# Approximate values from a learned model for known or invented materials (not simulated directly)

amorphous Ta54Hf35Mg11 oxide; ML-r2SCAN with HSE06's shift (remark: a learned potential made the glass; this method failed a lab check); predicted Tauc gap 4.84 eV
Si0.65Al0.3Zr0.05O0.69N0.78 glass; ML-r2SCAN with HSE06's shift (remark: a learned potential made the glass; this method failed a lab check); predicted Tauc gap 4.08 eV